| formula | functional | remark | formation energy [eV/atom] |
|---|---|---|---|
| glassy SiO₂-Y₂O₃-TiO₂ (30.8 mol% TiO₂ and 18.3 mol% Y₂O₃, balance SiO₂) | ML-r²SCAN | a learned potential made the glass | -3.2 |
| amorphous Al44Sb39Y17 oxynitride with 6% N | ML-r²SCAN | a learned potential made the glass | -2.6 |
| glassy Ga₃₇Ge₂₇Si₁₈S₁₈ | ML-r²SCAN+D3 | a learned potential made the glass | -0.3 |
| glassy Se₆₀Ge₃₃Ga₇ | ML-r²SCAN+D3 | a learned potential made the glass | -0.2 |
| amorphous Sb75Sc25 oxide | ML-r²SCAN | a learned potential made the glass | -2.2 |
| glassy Se₅₅Ge₄₅ | ML-r²SCAN+D3 | a learned potential made the glass | -0.2 |
| glassy TiO₂-Ga₂O₃ (31.6 mol% Ga₂O₃, balance TiO₂) | ML-r²SCAN | a learned potential made the glass | -2.6 |
| glassy Se₆₁Si₂₃Ge₈S₈ | ML-r²SCAN+D3 | a learned potential made the glass | -0.3 |
| glassy Te₈₇As₉Ge₄ | ML-r²SCAN+D3 | a learned potential made the glass | 0.1 |
| amorphous Ge57Ga7Se24Te12 | ML-r²SCAN+D3 | a learned potential made the glass | -0.1 |
| glassy Al₂O₃-SiO₂-La₂O₃ (35 mol% Al₂O₃ and 10.9 mol% La₂O₃, balance SiO₂) | ML-r²SCAN | a learned potential made the glass | -3.2 |
| glassy Si₀.₈₃Sc₀.₁₇O₁.₃N₀.₄₁ | ML-r²SCAN | a learned potential made the glass | -2.5 |